Properties predicted by machine learning for real and hypothetical materials (not first-principles results)

ML-DFT (r2SCAN) run on La2Ru5As4 in No. 69 finished: ωp,min = 1.78 eV
ML-DFT (r2SCAN) run on Cr8GaPtAu10 in No. 10 finished: ωp,min = 2.55 eV
ML-DFT (r2SCAN) run on ScZrFeP2 in No. 12 finished: ωp,min = 1.52 eV
ML-DFT (r2SCAN) run on MgZrNb in Cmme finished: ωp,min = 2.99 eV
ML-DFT (r2SCAN) run on TiZrNi2 in No. 38 finished: ωp,min = 2.96 eV
ML-DFT (r2SCAN) run on Gd7LuV4Cr12 in No. 38 finished: ωp,min = 1.34 eV
ML-r2SCAN+rVV10 run on Ba2LaYSe4 in No. 10 finished: ωp,min = 3.64 eV
ML-DFT (r2SCAN) run on Sn3Co13 in No. 8 finished: ωp,min = 3.89 eV
ML-DFT (r2SCAN) run on YMg2Sb in P4/mmm finished: ωp,min = 4.55 eV
ML-DFT (r2SCAN) run on Zr3Ni2Rh in P2/m finished: ωp,min = 2.94 eV
ML-DFT (r2SCAN) run on Ba5Sr4Ca5 in No. 72 finished: ωp,min = 1.19 eV
ML-DFT (r2SCAN) run on YPd4CuZn2 in No. 59 finished: ωp,min = 3.69 eV